Machine-learning estimates, not calculations

compound	space group	system	method	remark	result
hexagonal La2O3	P-3m1	Ge_La-Li_i complex	ML-HSE06	shallow levels aren't counted	ε(0/-2) − E_V 4.24 eV
GaN	-	interstitial Ge atom in the 0 charge state, wurtzite	ML-predicted HSE06	-	migration enthalpy 1.13 eV
4H-SiC	-	nearest-neighbour configuration of the Si vacancy and the Cl-on-Si substitution	ML-HSE06	shallow levels aren't counted	+1/0 ionization level above the VBM 1.54 eV
rhombohedral LaAlO3	-	Ta occupying one Al site immediately neighbouring Be at a site normally held by La	surrogate HSE06	-	binding energy, neutral complex from neutral partners 4.92 eV
monoclinic HfO2	-	As_O-Be_Hf pair	ML-HSE06	-	energy released by the reaction As_O(+3) + Be_Hf(-2) → As_O–Be_Hf(+1) 4.36 eV
cassiterite (SnO2)	-	Ag_Sn-V_Sn complex	estimated HSE06	-	binding energy of the complex formed via Ag_Sn(+1) + v_Sn(0) + h⁺ → Ag_Sn–v_Sn(+2) 2.37 eV
β-Si3N4	P63/m	C_N-Sn_Si complex	ML-HSE06	shallow levels aren't counted	E(-1/-3) − E_VBM 4.9 eV
C	Fd-3m	P_C-Cu_i complex	ML-predicted HSE06	-	binding energy (positive if they attract) (P_C(+1) + Cu_i(+1) → P_C–Cu_i(+2)) -1.3 eV